- a-ZnO–SnO2–TeO2 (63 mol% ZnO, 18 mol% SnO2, 19 mol% TeO2): ML-r2SCAN+rVV10 (remark: a learned potential made the glass) ρ 5.85 g cm⁻³
- HfSb4 [R-3m]: ML-r2SCAN enthalpy of formation -0.15 eV/atom